| Formula | Space group | Functional | Result |
|---|---|---|---|
| cubic K3SbTe3 | P2_13 | ML-DFT-HSE06 | high-frequency relative permittivity 4.89 |
| triclinic PbLi3KO4 | P-1 | ML-DFT-r2SCAN | high-frequency relative permittivity 3.50 |
| orthorhombic Fe7Mn10Na6O25 | Cmcm | ML-DFT-r2SCAN | high-frequency relative permittivity 5.57 |
| triclinic TiCuSi2O6 | P-1 | ML-r2SCAN+U and HSE06 | high-frequency relative permittivity 3.30 |
| triclinic Zn5Sc2Ba6O14 | P-1 | ML-DFT-r2SCAN | high-frequency relative permittivity 4.07 |
| rhombohedral Hf2CdCaO6 | R3 | ML-DFT-r2SCAN | high-frequency dielectric constant ε∞ (r2SCAN) 4.10 |
| monoclinic Tl3P11 | Cm | ML-DFT-r2SCAN | high-frequency dielectric constant ε∞ (r2SCAN) 10.6 |
| triclinic ZnMg2Br2F4 | P1 | ML-DFT-HSE06 | high-frequency relative permittivity 2.60 |
| cubic BiSr3P | Pm-3m | ML-DFT-HSE06 | high-frequency relative permittivity 9.8 |
| trigonal In2SmLaO6 | P321 | ML-DFT-r2SCAN | high-frequency relative permittivity 4.33 |
| MgCdZn2Se4 | P21 | ML-DFT-HSE06 | high-frequency relative permittivity 5.49 |
| trigonal ordered K1.5Na0.5Ni2Si2O7 | P312 | ML-r2SCAN and HSE06 | high-frequency relative permittivity 2.90 |
| monoclinic Sr3BrCl5 | C2/m | ML-r2SCAN and r2SCAN+rVV10 | high-frequency relative permittivity 2.77 |
| monoclinic LiC4As2H4Cl2 | C2/m | ML-DFT-HSE06 | high-frequency relative permittivity 3.70 |
| triclinic In2Zn3SeS5 | P1 | ML-DFT-HSE06 | high-frequency relative permittivity 5.46 |
| orthorhombic MoZnO2F4 | Pmn2_1 | ML-r2SCAN and r2SCAN+rVV10 | high-frequency relative permittivity 2.94 |
| cubic Cd3CaF8 | Pm-3m | ML-DFT-r2SCAN | high-frequency relative permittivity 2.51 |
| monoclinic Bi7Mn2AcTe14 | P2_1/c | ML-r2SCAN and r2SCAN+rVV10 | high-frequency relative permittivity 17.5 |
| monoclinic YNa3Si6O15 | C2/m | ML-DFT-r2SCAN | high-frequency dielectric constant ε∞ (r2SCAN) 2.44 |
| Na5EuTaP4 | Cc | ML-HSEsol | high-frequency relative permittivity 6.06 |
| CaBiO2Br | P21/m | ML-DFT-r2SCAN | high-frequency dielectric constant ε∞ (r2SCAN) 4.02 |
| SnFeS3 | R-3 | ML-HSE06, on the structure from r2SCAN+U | high-frequency relative permittivity 8.5 |
| hexagonal Bi10In5S8O12F5 | P6_3/mmc | ML-DFT-r2SCAN | high-frequency relative permittivity 6.76 |
| monoclinic CoK3F6 | P2_1/c | ML-r2SCAN+U and HSE06 | high-frequency relative permittivity 2.07 |